Surrogate-model predictions

1. Fddd TiGe$_{2}$ (001)/R-3m Al$_{4}$C$_{3}$ (0001): surrogate r2SCAN+rVV10 (remark: this method failed a lab check: work of separation) work of interfacial separation 1.1 J m⁻²
2. Pmmn CuTe(001) on I4/mcm Ba3SiO5(110): surrogate r2SCAN+rVV10 (remark: this method failed a lab check: work of separation) work of interfacial separation 0.4 J m⁻²
3. Im-3m Ta (100)/Pm-3m KHgF$_{3}$ (100): surrogate r2SCAN+rVV10 (remark: this method failed a lab check: work of separation) work of interfacial separation 4.6 J m⁻²
4. P4/mmm TaRu (101)/P6/mmm VB$_{2}$ (10-12): surrogate r2SCAN+rVV10 work of interfacial separation 4.5 J m⁻²
5. Fm-3m HfB$_{12}$ (100)/I4/mcm Nb$_{5}$Si$_{3}$ (100): surrogate r2SCAN+rVV10 work of interfacial separation 5 J m⁻²
6. Cu (001)/NbB (111) interface: surrogate r2SCAN+rVV10 (remark: this method has passed no lab check, and failed one on pairs that react) work of separation (WoS) 3.4 J m⁻²
7. R-3m Bi$_{3}$Se$_{4}$ (0001)/F-43m BP (100): surrogate r2SCAN+rVV10 (remark: this method failed a lab check: work of separation) work of interfacial separation 1.1 J m⁻²
8. P-3m1 Ag$_{2}$F (01-11)/F-43m CuI (100): surrogate r2SCAN+rVV10 (remark: this method failed a lab check: work of separation) work of interfacial separation 0.6 J m⁻²
9. Rh (111)/B$_{2}$O$_{3}$ (01−11) interface: surrogate r2SCAN+rVV10 (remark: this method failed a lab check: a work of adhesion's change between two substrates) work of separation (WoS) 0.5 J m⁻²
10. P6/mmm TiB$_{2}$ (0001)/I4/mcm Ir$_{3}$Si (101): surrogate r2SCAN+rVV10 work of interfacial separation 6.6 J m⁻²
11. I4/mmm Mn$_{2}$Au (110)/Fm-3m Ag (100): surrogate r2SCAN+rVV10 work of interfacial separation 2.1 J m⁻²
12. Fm-3m Fe3Al(110) on Fm-3m K2SiF6(110): surrogate r2SCAN+rVV10 (remark: this method failed a lab check: work of separation) work of interfacial separation 0.5 J m⁻²
13. Cmcm HfSi$_{2}$ (010)/C2/m GaTe (20-1): surrogate r2SCAN+rVV10 (remark: this method failed a lab check: work of separation) work of interfacial separation 0.9 J m⁻²
14. P-3m1 PdTe$_{2}$ (0001)/C2/m Y$_{2}$Si$_{2}$O$_{7}$ (010): surrogate r2SCAN+rVV10 (remark: this method failed a lab check: work of separation) work of interfacial separation 0.5 J m⁻²
15. Pnma NiGe (001)/Pbcn Mo$_{2}$C (010): surrogate r2SCAN+rVV10 work of interfacial separation 3.4 J m⁻²
16. Fm-3m Co2MnSi(111) on Pmn21 AgCd2GaS4(100): surrogate r2SCAN+rVV10 (remark: this method failed a lab check: work of separation) work of interfacial separation 2.1 J m⁻²